Formula  Symmetry  Theory  B [GPa]
Cd2H3Cl  P-3m1  ML-DFT-r2SCAN  33
Ca2TlBiSe2O2  P-1  ML-DFT-r2SCAN  35
GeGaAlO4  P1  ML-DFT-r2SCAN  83
Ti2GeO5  Pnma  ML-r2SCAN+U  68
intermetallic Sr12Au6In  P4/m  ML-DFT-r2SCAN  26
scandium zinc silicide Sc4Zn2Si  R-3m  ML-DFT-r2SCAN  77
Ba2NaHg6Te3Se6  P-42m  ML-r2SCAN+rVV10  34
Ba7Lu4Te3HO20  P1  ML-DFT-r2SCAN  106
Zn5RhGa6  Immm  ML-DFT-r2SCAN  86
tantalum manganese germanide TaMn4Ge6  Fmm2  ML-DFT-r2SCAN  92
intermetallic Rh4FeZn5  P4/mmm  ML-DFT-r2SCAN  180
intermetallic Ca5In  Cmmm  ML-DFT-r2SCAN  22
BaMoSN2  Cm  ML-DFT-r2SCAN  56
intermetallic Ni4FeCo5  P4/mmm  ML-DFT-r2SCAN  214
Sc4AgSb3Ru3Au12  P3m1  ML-DFT-r2SCAN  125
actinium iridium oxide Ac4Ir2O9  P-3m1  ML-DFT-r2SCAN  140
intermetallic Ba5In4Mg  P4/mmm  ML-DFT-r2SCAN  23
Mg6AlIn2Ga3Pd12  P-31m  ML-DFT-r2SCAN  126
Te(NH2)Cl  Pmma  ML-r2SCAN+rVV10  21
intermetallic NiZr3Ir4  Pmmm  ML-DFT-r2SCAN  219
BaB2TiN4  P-3  ML-DFT-r2SCAN  102
CaLaNi4P4  P4/mmm  ML-DFT-r2SCAN  114
sodium lithium mercury selenide NaLiHgSe2  C2/m  ML-DFT-r2SCAN  30
zirconium tantalum titanium sulfide Zr3TaTiS11  R-3m  ML-r2SCAN+rVV10  31